# Neural-network predictions for possibly hypothetical materials (not simulated directly)

Cu2CdSnTe4 [P2/m] by ML-r2SCAN+rVV10 -> plasma energy 2.55 eV
Hf2 Zn3 [No. 139] by ML-r²SCAN -> plasma energy 4.51 eV
Al3 Ca4 Mg1 [No. 57] by ML-r²SCAN -> plasma energy 2.42 eV
B1 La2 Ru2 Si2 [No. 12] by ML-r²SCAN -> plasma energy 2.83 eV
Au1 Co1 Mg8 Ru1 [No. 156] by ML-r²SCAN -> plasma energy 3.45 eV
Al4 Pd1 Sr1 [No. 63] by ML-r²SCAN -> plasma energy 4.94 eV
Si24 Ta11 W1 [No. 5] by ML-r²SCAN -> plasma energy 2.76 eV
Ag6 Ni1 Pd7 [No. 166] by ML-r²SCAN -> plasma energy 5.12 eV